- hexagonal strontium copper phosphide Sr2Cu6P3 in P-62m, no. 189: ML-r2SCAN ω_p 2.7 eV
- orthorhombic FeAl12Nb3TaZr in Cmcm, no. 63: ML-r2SCAN ω_p 2.3 eV
- tetragonal yttrium rhodium silicide YRh2Si2 in I4/mmm, no. 139: ML-r2SCAN ω_p 4.3 eV
- cubic praseodymium silicide Pr4Si3 in I-43d, no. 220: ML-r2SCAN ω_p 0.7 eV
- monoclinic Co7Nb3Si6C4 in Cm, no. 8: ML-r2SCAN ω_p 1.9 eV
- Ba2Sc4Ag7SnPd10 in I4/mmm: ML-r2SCAN ω_p 3.4 eV
- La2Pt2Ge2N in C2/m: ML-r2SCAN ω_p 3.3 eV
- hexagonal sodium lithium carbide NaLi2C12 in P6/mmm, no. 191: ML-r2SCAN ω_p 4.9 eV
- orthorhombic Cu-Au-Zn compound Cu8AuZn4 in Pmm2, no. 25: ML-r2SCAN ω_p 7.1 eV
- tetragonal Zr-Sc-Nb-Zn compound ZrSc9Nb2Zn6 in P4222, no. 93: ML-r2SCAN ω_p 2.0 eV
- ScMg2Ag in I4/mmm: ML-r2SCAN ω_p 4.1 eV
- rhombohedral Sr3La3Si8Sn2Pt2 in R3, no. 146: ML-r2SCAN ω_p 2.2 eV
- hexagonal InSc4C2As in P-6m2, no. 187: ML-r2SCAN ω_p 4.2 eV
- hexagonal yttrium magnesium germanide YMgGe in P63/mmc, no. 194: ML-r2SCAN, from the Fermi surface average Drude plasma frequency 3.4 eV
- monoclinic Bi3ZnTi4Hf3Sr2 in C2/m, no. 12: ML-r2SCAN ω_p 1.6 eV
- Ca2Zn3Sn in Fmmm: ML-r2SCAN ω_p 3.6 eV